Estimates, from a fitted model

For each compound: ML-estimated volume per atom [Å³ per atom]; ML-estimated Debye characteristic temperature [K]; ML-estimated elastic modulus E [GPa]; ML-estimated highest phonon frequency [cm⁻¹]; ML-estimated shear modulus [GPa]
Ni6IF4 13.44 280 78 450 29.7
Mo0.6Nb0.4Si2 13.84 710 379 430 163
NaPd2O3 [R-3m, No. 166] 12.38 330 89 590 34.3
GaF9Br3N3 18.75 160 13.7 1400 5.4
V3ScOs4 14.43 350 282 310 112
NdCdIr 21.7 190 89 190 31.7
Ca2InNi2 21.5 270 73 240 27.7
CeMg2InO6 [R3, No. 146] 11.94 500 187 670 71
CaAl2P2O8F2 10.90 670 164 1200 67
HfCo3C4 9.34 560 322 940 127
SrZnCl4 26.2 220 30.7 290 11.6
Cs2CuCl4(H2O)2 19.52 180 19.5 2200 7.5
Mg2TlF5 [P2/c] 14.13 330 75 540 29.4
NbSbPt2 17.38 180 131 200 47.1
Sr2Zn2Sb3 28.6 230 58 190 23.5
CoMgSbAg 16.72 230 89 260 33.0
Cs5Sc2CuB2 42.3 110 14.1 440 5.5
PrH4Te6N2O7 [C2/c, No. 15] 17.09 210 38.5 1900 15.2
RbCoO2 16.26 310 72 700 27.3
Er2W3H2Se2O17 12.67 300 83 1500 32.0
CrH6C6N4O2 [P212121, No. 19] 11.55 320 24.0 3100 9.6
BaMnPb0.3Ge1.7O6 [C2/c] 14.29 350 95 880 37.7
Gd3TeCl3 [I4132, No. 214] 27.6 200 57 250 22.4
Sr3Ga4As13 24.3 250 67 280 27.0